{"formula": "Pd5SnSi", "sg": "P4/mmm", "xc": "ML-r²SCAN", "C_abs/V of a small sphere in water (700–1350 nm) [μm²/μm³]": 3.51}
{"formula": "WRuCu4", "sg": "F-43m", "xc": "ML-r²SCAN", "C_abs/V of a small sphere in water (700–1350 nm) [μm²/μm³]": 3.17}
{"formula": "LuBeRh3", "sg": "R32", "xc": "ML-r²SCAN", "C_abs/V of a small sphere in water (700–1350 nm) [μm²/μm³]": 3.64}
{"formula": "In2Ni6RuPt8", "sg": "P2_13", "xc": "ML-r²SCAN", "C_abs/V of a small sphere in water (700–1350 nm) [μm²/μm³]": 3.34}
{"formula": "Ca3LaAu4", "sg": "Im-3m", "xc": "ML-r²SCAN", "C_abs/V of a small sphere in water (700–1350 nm) [μm²/μm³]": 6.27}
{"formula": "LaY4Al5", "sg": "P4/mmm", "xc": "ML-r²SCAN", "C_abs/V of a small sphere in water (700–1350 nm) [μm²/μm³]": 3.02}
{"formula": "La3Sc2MnGe4Pt", "sg": "R-3", "xc": "ML-r²SCAN", "C_abs/V of a small sphere in water (700–1350 nm) [μm²/μm³]": 4.65}
{"formula": "MgPt2Zn3Ge2", "sg": "P3m1", "xc": "ML-r²SCAN", "C_abs/V of a small sphere in water (700–1350 nm) [μm²/μm³]": 5.32}